Task: estimate the ML-r2SCAN result for CaPtRhNi2 (space group C2/m) (remark: probably metallic, and in good metals electrons carry most of the heat).
Answer: κ_min 0.87 W m-1 K-1

Q: What does ML-r2SCAN give for trigonal Hf2In3Si2 (space group P-3m1) (remark: probably metallic, and in good metals electrons carry most of the heat)?
A: The κ_min is 0.577 W m-1 K-1.